Output of a DFT surrogate for possibly hypothetical materials (not calculations):

Crystal & Functional & Remark & Electron barrier [eV] \\
\hline
Fm-3m Pt(110) on P-3m1 MgCl2(0001) & ML-r²SCAN+rVV10 with HSE06 band edges & this method failed a lab check & 2.40 \\
hexagonal Zr (10$\bar{1}$1) deposited on cubic ZnTe (100) & ML-r²SCAN+rVV10 with HSE06 band edges & this method failed a lab check & 1.22 \\
tetragonal Ir$_3$Si (101) deposited on trigonal SrZn$_2$As$_2$ (0001), fit 2 & ML-r²SCAN+rVV10 with HSE06 band edges & this method failed a lab check & 0.54 \\
orthorhombic Fe$_3$Al$_2$Si$_4$ (001) deposited on orthorhombic MgB$_7$ (001) & ML-r²SCAN+rVV10 with HSE06 band edges & this method failed a lab check & 0.88 \\
Fm-3m ZrN(100) on Fm-3m ZrO2(110) & ML-r²SCAN+rVV10 with HSE06 band edges & this method failed a lab check & 0.67 \\
orthorhombic CrB (010) deposited on tetragonal Cu$_2$CdSiTe$_4$ (001) & ML-r²SCAN+rVV10 with HSE06 band edges & this method failed a lab check & 0.65 \\
cubic HoRh (110) deposited on orthorhombic Ca$_3$VN$_3$ (001), fit 3 & ML-r²SCAN+rVV10 with HSE06 band edges & this method failed a lab check; 4f levels left out & 0.59 \\
cubic CoSi (110) deposited on tetragonal Bi$_2$O$_2$Se (103) & ML-r²SCAN+rVV10 with HSE06 band edges & this method failed a lab check & -0.45 \\
tetragonal TiAl$_3$ (112) deposited on orthorhombic Pb$_2$OClF (010) & ML-r²SCAN+rVV10 with HSE06 band edges & this method failed a lab check & 0.54 \\
P63/mmc WB2(0001) on P42/nmc ZrO2(100) & ML-r²SCAN+rVV10 with HSE06 band edges & this method failed a lab check & 1.31 \\
Im-3m Na(110) on Fm-3m BaS(100) & ML-r²SCAN+rVV10 with HSE06 band edges & this method failed a lab check & 0.16 \\
orthorhombic Cu$_2$GeTe$_3$ (010) deposited on InSe (0001) (P6$_3$/mmc), fit 2 & ML-r²SCAN+rVV10 with HSE06 band edges & this method failed a lab check & 0.07 \\
cubic Cu (111) deposited on monoclinic ScNbO$_4$ (010) & ML-r²SCAN+rVV10 with HSE06 band edges & this method failed a lab check & 1.15 \\
hexagonal SrPd$_5$ (10$\bar{1}$0) deposited on orthorhombic Ag$_2$BaSnS$_4$ (100) & ML-r²SCAN+rVV10 with HSE06 band edges & this method failed a lab check & 1.05 \\
hexagonal C (0001) deposited on orthorhombic Cs$_2$P$_3$ (001) & ML-r²SCAN+rVV10 with HSE06 band edges & this method failed a lab check & 1.37 \\
hexagonal Hf (0001) deposited on orthorhombic Cu$_2$ZnSiS$_4$ (110) & ML-r²SCAN+rVV10 with HSE06 band edges & this method failed a lab check & 1.29 \\